Output of a DFT surrogate for materials that may not exist (not first-principles results):

Within ML-HSE06, triclinic B₁₀H₈Cu₃I₃N₂S (P-1) is found to have a predicted band-gap energy of 2.97 eV.
Within ML-r2SCAN, VB₂ on top of In₂AsP(001) is found to have a specific interfacial energy of 1.61 J m-2.
orthorhombic K₂Be₂Si₆O₁₅ (Cmc2₁) was studied in ML-r2SCAN (remark: without LO-TO splitting), where its maximum zone-center phonon frequency (no LO-TO splitting) equals 1236 cm⁻¹.
the GaN/Ga₀.₅Y₀.₅O₁.₀₉N₀.₂₇ interface was studied in ML-r2SCAN with hybrid band edges (remark: a learned potential made the glass; this method failed a lab check), where its electron tunneling barrier equals 0.84 eV.
Hf–Sc–Si–O–N glass (28.6 at.% Hf, 6.7 at.% Sc, 3.9 at.% Si, 32.2 at.% O and 28.6 at.% N) was studied in ML-r2SCAN (remark: a learned potential made the glass), where its DC dielectric constant equals 22.4.
An aluminum dopant on a carbon site in tetragonal Pb₂HfCO₆ (P4mm) was studied in ML-r2SCAN with HSE06 band edges (remark: further charges may be stable), where its (0/−1) CTL above the VBM equals 0.52 eV.
Within ML-HSE06, the (1 0 1) tetragonal CuGa₂AsSe₂ surface (I-4m2) (from the bulk band edges) is found to have an ionisation energy of 5.37 eV.
Within ML-r2SCAN with hybrid band edges, amorphous B0.7Zr0.3O1N0.43 on monolayer MoS2 (remark: a learned potential made the glass; this method failed a lab check) is found to have an electron tunneling barrier of 2.11 eV.
Within ML-r2SCAN, Se in Co at 600 K is found to have a GB segregation free energy of -0.79 eV.
Within ML-r2SCAN+rVV10 with HSE06 band edges, cubic BaZrO₃(100) deposited on cubic MgS(100) is found to have a VBM of BaZrO₃ relative to MgS of -1.86 eV.
Within ML-r2SCAN+rVV10, 1L arsenene in contact with Mg(0001) is found to have an unrelaxed work of adhesion of 0.47 J m-2.
triclinic Ba₄DyYNb₂O₁₂ (P-1) was studied in ML-r2SCAN, where its average electron effective mass equals 0.83 m0.
the (0 1 0) triclinic GeBN₂Cl surface (P1) was studied in ML-r2SCAN+U, where its ionisation energy equals 7.46 eV.
trigonal BiCaAuTe₃ (P3m1) was studied in ML-r2SCAN+rVV10, where its E_f equals -0.68 eV atom⁻¹.
Ni alloyed with P (T = 500 K) was studied in ML-r2SCAN, where its GB segregation free energy equals -1.06 eV.
Within ML-r2SCAN+rVV10 with HSE06 band edges, 1L MoSSe (Se side down) in contact with TiN(110) (remark: this method failed a lab check) is found to have an n-SBH of 0.46 eV.
Within ML-r2SCAN, Al–In–Mg–W–O glass (15.5 at.% Al, 12 at.% In, 7 at.% Mg, 4.3 at.% W and 61.2 at.% O) (remark: a learned potential made the glass) is found to have a DC dielectric constant of 12.1.
P6/mmm TaB2(10-12) on Cmc21 Sr2Nb2O7(010) was studied in ML-r2SCAN+rVV10 with HSE06 band edges (remark: this method failed a lab check), where its n-SBH equals -0.05 eV.
monoclinic PrGa₂BiAsO₈ (Cc) was studied in ML-HSE06 (remark: 4f levels left out), where its predicted band-gap energy equals 2.87 eV.
amorphous H86B14 oxynitride with 55% N was studied in ML-r2SCAN+rVV10 (remark: a learned potential made the glass), where its energy of formation from the elements equals -1.27 eV atom⁻¹.
Within ML-r2SCAN, a dilute Si solute in Mg (Im-3m) is found to have an E_sol relative to the pure solute element of 0.13 eV.
monoclinic FeAgMo₃O₁₁ (C2/m) was studied in ML-HSE06, where its predicted band-gap energy equals 2.96 eV.
GaAsTeSe glass (atomic ratio Ga:As:Te:Se = 25:8:32:35) was studied in an ML model of a learned potential, where its ρ_mass equals 4.93 g cm⁻³.
the a-SiO₂/a-HfO₂ interface with Ca–Ta oxide interlayer (cation ratio 50:50) was studied in ML-r2SCAN (remark: a learned potential made the glass; this method failed a lab check; the HfO2 is largely crystalline), where its change in threshold voltage equals -0.472 V.
tetragonal dihafnium silicide (I4/mcm) was studied in ML-PBEsol+SOC, where its bulk resistivity at room temperature equals 23.1 uOhm cm.
V in Mo at 900 K was studied in ML-r2SCAN, where its GB segregation free energy equals -0.02 eV.
Nb–Si–La–Sr–O–N glass (19.8 at.% Nb, 11.2 at.% Si, 3.2 at.% La, 1.8 at.% Sr, 34.5 at.% O and 29.4 at.% N) was studied in ML-r2SCAN+rVV10 (remark: a learned potential made the glass), where its E-modulus equals 116 GPa.
Within ML-HSE06, the (1 0 0) monoclinic KNaGdScS₄ surface (P2₁/c) (from the bulk band edges) is found to have an ionisation energy of 4.72 eV.
cubic Mg₁₂Au₉Mn₄ (F-43m) was studied in ML-r2SCAN, where its predicted band-gap energy equals 0.00 eV.
triclinic AlReSi₂₆Ge₇ (P1) was studied in ML-r2SCAN, where its shear modulus G equals 62 GPa.
trigonal CaMg₂N₂(0001) deposited on orthorhombic PbBr₂(001) was studied in ML-r2SCAN+rVV10 with HSE06 band edges, where its VBM of CaMg₂N₂ relative to PbBr₂ equals 2.43 eV.
Within ML-r2SCAN+rVV10, an orthorhombic Sr₃P₄(110)/cubic CdSe(100) junction (remark: this method failed a lab check) is found to have an ideal work of separation of 0.97 J m-2.